ML estimates

At the ML-r2SCAN+rVV10 level, single-layer BiOBr contacted by Ta(100) shows a unrelaxed work of separation of 0.90 J/m². According to ML-r2SCAN+rVV10, single-layer Bi2Te3 contacted by ZrSiS has a unrelaxed work of separation of 0.31 J/m². According to ML-r2SCAN+rVV10, single-layer Bi2Se3 contacted by NbN(100) has a unrelaxed work of separation of 1.55 J/m². At the ML-r2SCAN+rVV10 level, single-layer MoS2 contacted by NiSi2(111) shows a unrelaxed work of separation of 0.37 J/m². At the ML-r2SCAN+rVV10 level, single-layer MoS2 contacted by Bi(0001) shows a unrelaxed work of separation of 0.30 J/m². According to ML-r2SCAN+rVV10, single-layer SnO contacted by HfTe2 has a unrelaxed work of separation of 0.20 J/m². At the ML-r2SCAN+rVV10 level, single-layer WS2 contacted by NiAl(110) shows a unrelaxed work of separation of 0.58 J/m². According to ML-r2SCAN+rVV10, single-layer BiOI contacted by Pd(110) has a unrelaxed work of separation of 1.08 J/m². At the ML-r2SCAN+rVV10 level, single-layer PdS2 contacted by TiS2 shows a unrelaxed work of separation of 0.27 J/m². At the ML-r2SCAN+rVV10 level, monolayer MoTe2 on Al(111) shows a unrelaxed work of separation of 0.43 J/m². According to ML-r2SCAN+rVV10, single-layer MoS2 contacted by Cu(111) has a unrelaxed work of separation of 1.00 J/m². According to ML-r2SCAN+rVV10, monolayer ZrSe3 on Al(110) has a unrelaxed work of separation of 1.30 J/m². According to ML-r2SCAN+rVV10, single-layer SnO contacted by IrO2(110) has a unrelaxed work of separation of 2.11 J/m². According to ML-r2SCAN+rVV10, single-layer HfS2 contacted by Ti2CCl2 has a unrelaxed work of separation of 0.24 J/m². According to ML-r2SCAN+rVV10, monolayer MoSSe (S side down) on Tl(10-10) has a unrelaxed work of separation of 0.47 J/m². At the ML-r2SCAN+rVV10 level, monolayer HfS2 on Pb(111) shows a unrelaxed work of separation of 0.48 J/m². At the ML-r2SCAN+rVV10 level, single-layer WSSe (Se side down) contacted by NiSi2(111) shows a unrelaxed work of separation of 0.36 J/m². At the ML-r2SCAN+rVV10 level, monolayer ZrNCl on TaSe2 shows a unrelaxed work of separation of 0.23 J/m². At the ML-r2SCAN+rVV10 level, single-layer SnO contacted by NiAl(110) shows a unrelaxed work of separation of 1.15 J/m². According to ML-r2SCAN+rVV10, single-layer ZrSe2 contacted by RuAl(110) has a unrelaxed work of separation of 1.48 J/m². At the ML-r2SCAN+rVV10 level, single-layer InSe contacted by Rh(100) shows a unrelaxed work of separation of 1.89 J/m². At the ML-r2SCAN+rVV10 level, single-layer ZrS2 contacted by ZrC(100) shows a unrelaxed work of separation of 0.90 J/m². According to ML-r2SCAN+rVV10, single-layer Bi2Se3 contacted by As(01-12) has a unrelaxed work of separation of 0.33 J/m². At the ML-r2SCAN+rVV10 level, single-layer ZrNCl contacted by AuIn2(111) shows a unrelaxed work of separation of 0.29 J/m².